# Surrogate-model predictions for real and hypothetical materials

## tetragonal AgMg2GaSe4 (100) surface (space group I-42m)
ML-r2SCAN results
ionization energy: 6.13 eV

## monoclinic WS4 (10-1) surface (space group P2_1)
ML-r2SCAN results
ionization energy: 5.39 eV

## monoclinic Bi2(TeO3)2(TeO4) (space group C2/c), (010)-oriented surface
ML-r2SCAN results
ionization energy: 6.49 eV

## cubic SrPaF6 (110) surface (space group Fm-3m)
ML-r2SCAN results
ionization energy: 3.58 eV